Surrogate-model predictions

compound; space group; system; functional; remark; result
m-zirconium dioxide; -; complex of a Mo substitutional on Zr and a Ti substitutional on Zr; surrogate HSE; -; complex binding energy for Mo_Zr•• + Ti_Zr• ⇌ (Mo_Zr-Ti_Zr)••• (energy released on pairing) -0.1 eV
zinc-blende GaP; F-43m; N on P's site next to Sb on Ga's site; ML-HSE; -; complex binding energy for N_P× + Sb_Ga•• ⇌ (N_P-Sb_Ga)•• (energy released on pairing) -0.04 eV
zincblende cadmium telluride; F4̄3m, No. 216; migration of the Mn_Cd–V_Cd pair, doubly negative; estimated r²SCAN; -; migration barrier 1.24 eV
zincblende gallium antimonide; F4̄3m, No. 216; diffusion of interstitial P, singly positive; estimated HSE; -; migration barrier 0.54 eV
calcium fluoride; Fm3̄m, No. 225; complex of a C substitutional on Ca and a Sn substitutional on Ca; estimated HSE; -; complex binding energy for C_Ca′′′′ + Sn_Ca× ⇌ (C_Ca-Sn_Ca)′′′′ (energy released on pairing) 2.24 eV
monoclinic hafnia; -; complex of a Cu substitutional on Hf and a Zr substitutional on Hf; ML-predicted HSE; shallow levels aren't counted; (3−/2−) triple acceptor level above the valence band 3.11 eV
4H-silicon carbide; P6₃mc, No. 186; complex of a Se substitutional on C and the N interstitial; estimated HSE; -; complex binding energy for Se_C•• + Nᵢ′ ⇌ (Se_C-Nᵢ)• (energy released on pairing) 1.13 eV
rocksalt titanium nitride; Fm3̄m, No. 225; migration of the Li_Ti–V_Ti pair; ML-predicted r²SCAN; -; migration barrier 3.12 eV
ZrSiO4; I41/amd; Be on Zr's site next to Ca on Si's site; ML-HSE; -; complex binding energy for neutral pair from neutral constituents (energy released on pairing) 2.69 eV
HZO; Pc, No. 7; complex of a vacancy on the O sublattice and the Li interstitial, ordered arrangement of the alloy atoms; ML-predicted HSE; -; complex binding energy for V_O× + Liᵢ• ⇌ (V_O-Liᵢ)• (energy released on pairing) 0.62 eV
beta-silicon nitride; P6₃/m, No. 176; complex of a Ga substitutional on Si and a Mg substitutional on Si; ML-predicted HSE; shallow levels aren't counted; (0/+) donor level below the conduction band 5.78 eV
alpha-gallium nitride; -; complex of a C substitutional on N and the F interstitial; ML-estimated HSE; shallow levels aren't counted; (2−/−) double acceptor level above the valence band 1.88 eV